Output of a DFT surrogate for known or invented materials (not simulated directly).

With ML-HSE06 with spin–orbit coupling, we obtain for the interface of HgₓZn₁₋ₓSe (x = 0.25) with In₀.₁₂₅Al₀.₁₈₇₅Ga₀.₆₈₇₅As, (001) orientation, at the in-plane lattice constant of In₀.₇₅Al₀.₂₅As (remark: this method failed a lab check) a ΔEc (second layer relative to the first layer) of 0.15 eV.
Calculations on the interface of ZnₓCd₁₋ₓSe (x = 0.25) with ZnSe₁₋ₓTeₓ (x = 0.8125), (001) orientation, at the in-plane lattice constant of Zn₀.₂₅Cd₀.₇₅Se with ML-HSE06 with spin–orbit coupling (remark: this method failed a lab check) yield a ΔEc (second layer relative to the first layer) of 1.08 eV.